Predictions of a model fitted to DFT for materials that may not exist (not simulated directly):

formula	space group	method	interband part of Im ε(ω) at a photon energy of 3 eV
ScCu₄ intermetallic	I4/m, No. 87	ML-r2SCAN meta-GGA	13.7
LaCu₃ intermetallic	P6₃/mmc, No. 194	ML-r2SCAN meta-GGA	9.9